These calculated values have been blurred a little, so none is exact

[approximate HSE06] zincblende GeSi, boron-phosphorus pair (B_Si–P_Ge), alloy with ordered site occupancy (remark: B_Si–P_Ge(0) can rearrange into a lower defect; B_Si(-1) can rearrange into a lower defect): binding energy of the complex (positive if bound) for neutral pair from neutral constituents = 1.39 eV